Values estimated by a neural network (not first-principles results)

[ML-r²SCAN] C14 Laves phase ScRe2: K0 = 244 GPa
[ML-r2SCAN+rVV10 with HSE06 band edges] Im-3m W(110) on Fd-3m MgIn2S4(100) (remark: this method failed a lab check): n-type Schottky barrier height = 0.3 eV
[ML-r2SCAN+rVV10 with HSE06 band edges] FePt(001) on Sr2TiO4(001) (remark: this method failed a lab check): n-type Schottky barrier height = 0.0 eV
[ML-r2SCAN+rVV10] Y2AgSe (P63/mmc), (0001) surface: workfunction = 3.9 eV
[ML-r²SCAN] Gd2Te2O7 (Fd-3m), (331) surface: ionization potential (IP) = 4.8 eV
[an ML model of a dielectric-dependent hybrid + SOC] La0.5Bi0.5Al0.5Sc0.5O3/Sr0.5Pb0.5TiO3 on YAlO3(001) (remark: this method failed a lab check): valence-band edge of La0.5Bi0.5Al0.5Sc0.5O3 above that of Sr0.5Pb0.5TiO3 = -0.4 eV
[ML-r²SCAN] titanium copper germanide Ti3Cu4Ge4 (I-42m), neutral copper vacancy (VCu), Cu-rich conditions: defect formation energy = 0.9 eV
[ML-GGA-PBEsol] yttrium rhodium silicide Y2Rh2Si3 (Cmcm), neutral yttrium vacancy (VY), Y-rich conditions: defect formation energy = 4.0 eV
[an ML model of the study of adsorption in HSE06 (starting from r2SCAN's structures)] Ga3SnSi4 (Amm2), (010) surface: E_ads of CO (HSE06) = -0.5 eV
[ML-r2SCAN with HSE06 band edges] Ti2Ni2AlBi intermetallic (I-42d), tin at the bismuth position (SnBi) (remark: further charges may be stable): acceptor level (0/1-) above Ev = 0.0 eV
[ML-r²SCAN] Ti5WAl4 intermetallic (P4/mmm): Drude plasma energy ħΩ_p = 2.8 eV
[ML-r2SCAN+rVV10] Cr2SiOSe4 (P3m1), (01-13) slab: workfunction = 5.3 eV
[ML-r²SCAN] VCu3Ni42Rh2 intermetallic (Pmma): K0 = 215 GPa
[ML-r2SCAN+rVV10] amorphous P–H (42 at.% P and 58 at.% H, ρ = 1.526 g/cm³) (remark: a learned potential made the glass): formation energy E_f = 0.0 eV per atom
[ML-r²SCAN] SmCaMg2Si2 (P-3m1): K0 = 58 GPa
[ML-r2SCAN+rVV10 with HSE06 band edges] monolayer WSi2N4 on NbC(100) (remark: this method failed a lab check): n-type Schottky barrier height = 0.5 eV
[ML-r2SCAN+rVV10] NdRhBi intermetallic (Pnma), (0 1 0) slab: workfunction = 3.7 eV
[ML-r²SCAN] potassium lithium rhodium fluoride K2LiRhF6 (Fm-3m): estimated bandgap energy = 2.5 eV
[ML-r²SCAN] Tb3Cu4Sn4 intermetallic (Immm): Drude plasma energy ħΩ_p = 3.1 eV
[ML-r²SCAN] lanthanum oxide La2O (P4/mmm): modulus of elasticity in shear = 32 GPa
[ML-r²SCAN] amorphous Co46B30Cr17Al7 (remark: a learned potential made the glass; the modulus is about 15% above a fully relaxed glass's): Young's modulus of elasticity = 200 GPa
[ML-r2SCAN with hybrid band edges] amorphous Ta0.9Sr0.1O2.35 on InGaAs2 (remark: a learned potential made the glass; this method failed a lab check): conduction band offset (Ta0.9Sr0.1O2.35 relative to InGaAs2) = 2.1 eV
[ML-r²SCAN] Fe9NiTe8S (Immm): average linear thermal expansivity at T = 300 K = 15 ppm/K
[ML-r2SCAN+rVV10] ZrC(100) contact to 1L-MoSSe (Se side down): unrelaxed separation energy per unit area = 0.5 J m⁻²